# Machine-learning estimates for possibly hypothetical materials (not calculations)

A neutral missing oxygen atom (v_O) in Cu2 O7 Ta2 (Fd-3m) (oxygen chemical potential at its upper limit) was studied in ML-HSE06, where its formation energy equals 2.09 eV.

Within ML-r²SCAN, a neutral N vacancy in Sc3TaN4 (Cmmm) (N-rich) is found to have a formation energy of 3.92 eV.